Machine-learning estimates, not calculations

surrogate HSE06 run on monoclinic Ga₂O₃, S–C complex (S_O–Cᵢ) finished: pair binding energy (Fermi level in the middle of the gap, energy released on pairing) = -0.02 eV
ML-estimated HSE06 run on cubic In₂O₃, Mn–Ta complex (MnIn–TaIn) finished: pair binding energy ((Mn_In-Ta_In)⁺² formed from Mn_In⁰ + Ta_In⁺², energy released on pairing) = 0.23 eV
surrogate HSE06 run on monoclinic HfO₂, Na–Y complex (NaHf–YHf) finished: pair binding energy ((Na_Hf-Y_Hf)⁻² formed from Na_Hf⁻¹ + Y_Hf⁻¹, energy released on pairing) = 0.18 eV
estimated HSE06 run on β-Si3N4 (space group P63/m), Br on N's site next to C on Si's site (remark: shallow levels aren't counted) finished: transition level ε(-4/-3) measured down from the CBM = 0.02 eV
surrogate HSE06 run on Si2N2O (space group Cmc21), In on Si's site next to Li on Si's site (remark: shallow levels aren't counted) finished: transition level ε(-2/-1) measured from the VBM = 2.04 eV
ML-predicted HSE06 run on Ge, Bi–Re complex (BiGe–ReGe) (remark: shallow levels aren't counted) finished: transition level ε(+1/+2) measured from the VBM = 0.41 eV
ML-predicted HSE06 run on hexagonal La₂O₃, C–Zn complex (CO–ZnLa) finished: pair binding energy ((C_O-Zn_La)⁺¹ formed from C_O⁺² + Zn_La⁻¹, energy released on pairing) = 2.07 eV
ML-predicted HSE06 run on tetragonal SrTiO₃, Ga–Li complex (GaSr–LiTi) (remark: shallow levels aren't counted) finished: transition level ε(-2/0) measured from the VBM = 1.09 eV